Values estimated by a neural network for known or invented materials

| Formula | Space group | Theory | Compression modulus [GPa] |
|---|---|---|---|
| P2Bi4O11 | C2/m | ML-r²SCAN | 82 |